Rough figures, taken from calculations and perturbed at random

wurtzite AlN, B on Al's site | approximate HSE06 | +1/0 level relative to the VBM 1.06 eV
Pt (Fm-3m), Si on the Pt site paired with a Pt vacancy, fcc | approximate r2SCAN (remark: The final single points moved r2SCAN's barrier by -0.10 eV, so it depends on the k-points, or on which electronic state a run finds) | rate-limiting migration barrier (in all three dimensions) 1.18 eV
cubic diamond (C), P on C's site next to P on C's site | approximate HSE06 (remark: P_C–P_C(0) has rearranged away from the named sites; the host may rearrange around P_C–P_C(0); P_C–P_C(-1) has rearranged away from the named sites; the host may rearrange around P_C–P_C(-1)) | energy of the 0/-1 transition below the conduction band bottom 1.55 eV
Hf0.5Zr0.5O2 in hafnia's polar orthorhombic form, with Hf and Zr in alternate (001) planes, scandium in place of one hafnium atom next to substitutional scandium on the hafnium sublattice | approximate HSE06 | stabilization energy of the pair in Sc_Hf(-1) + Sc_Hf(-1) → Sc_Hf–Sc_Hf(-2) -0.44 eV
SiC, C-site N with an adjacent C vacancy [+1], 3C | approximate HSE06 | migration barrier (in all three dimensions) 4.47 eV
diamond cubic Si (Fd-3m), B at a site normally held by Si as a nearest neighbour of the Co interstitial | approximate HSE06 | complex binding energy with E_F at mid-gap 0.54 eV
β-Ga2O3, In on Ga's site next to a vacancy of Ga | approximate HSE06 (remark: In_Ga–v_Ga can rearrange into a lower defect) | 0/-1 level relative to the VBM 1.32 eV
MgO (Fm-3m), complex of Li on the Mg site and substitutional Na on the Mg sublattice | approximate HSE06 | charge-neutral pair binding energy 1.21 eV
α-quartz SiO2, carbon in place of one oxygen atom paired with a potassium atom at an interstitial site | approximate HSE06 (remark: C_O–K_i(+2) may not be converged) | charge transition level (+2/+1) below the conduction band minimum 5.91 eV
zinc-blende GaAs, C on As's site next to Ga on As's site | approximate HSE06 | -1/-2 level below the conduction band minimum 0.38 eV
wurtzite GaN, nearest-neighbor pair of indium substituting for gallium and substitutional fluorine on the nitrogen sublattice | approximate HSE06 | transition level for +2/0 relative to the VBM 2.17 eV
ferroelectric orthorhombic HfO2, single Sr atom replacing Hf directly beside a single O vacancy | approximate HSE06 | stabilization energy of the pair in Sr_Hf(-2) + v_O(+1) → Sr_Hf–v_O(-1) 1.1 eV